Estimates, from a fitted model

For each compound: ML-estimated band gap [electron volts]; ML-estimated highest zone-centre phonon frequency [cm^-1]; ML-estimated formation enthalpy [eV/atom]
In₈S₇.₄₈Te₇.₅₂: 1.25 290 -0.48
LiLaSiO4: 7.20 940 -3.37
Tl₁.₈Rb₀.₂Se: 0.66 150 -0.42
GaFe4Se8: 0.42 300 -0.45
Pt₀.₁Pd₀.₉S₂: 0.68 440 -0.28
AlLaS3: 2.93 450 -1.94
Zn0.94Cu0.06O: 3.07 580 -1.74
Sr2Ni0.9Mg0.1WO6 (I4/m): 3.18 860 -2.66
RbAsH₂O₄: 5.32 2200 -1.54
Sr₂ZnPd₂Cu₂S₂: 1.57 300 -0.92
NdFe₀.₇₆Cr₀.₂₄O₃: 1.92 680 -2.88
Te₂H: 1.03 1300 0.06
TbGdSe3 (Cmcm): 1.48 220 -2.10
NaSb₀.₈₅Y₀.₁₅S₂ (No. 15): 1.80 330 -0.92
DyIn₃Se₆: 1.08 220 -1.00
Ag₂Ga₂GeSe₆: 1.96 300 -0.49
EuCuPSe₄: 1.84 400 -0.86
Hg0.8Ba2Sr2Cu3.2O8.13: 1.40 580 -1.92
P₂C₂Se: 2.86 1800 0.60
SrZnSiSe₄: 3.21 450 -1.19
TlCl₃: 3.41 330 -0.82
Sm0.95Eu0.05Lu3S6: 2.13 340 -2.31
Na₀.₄₁K₀.₇₅In₁.₁₈Sb₀.₆₆O₄: 3.45 750 -1.90
GaSnTe: 0.90 250 -0.37